Estimates, from a fitted model

# ML-estimated formation enthalpy [eV/atom]; ML-estimated atomic volume [Å^3]; ML-estimated Debye temperature θ_D [kelvin]
Co1.8Fe1.2O1.95: -1.03, 10.53, 400
Hg3La: -0.49, 24.8, 140
ClNa3O10Tl6: -1.10, 15.18, 240
Gd2O5Zr: -3.81, 14.31, 420
Al0.6LaNi4.4 (P6/mmm): -0.36, 14.71, 370
TiFe2Ge: -0.46, 12.18, 570
CaOsF6 (R-3): -2.69, 15.42, 210
ClF: -0.50, 20.0, 170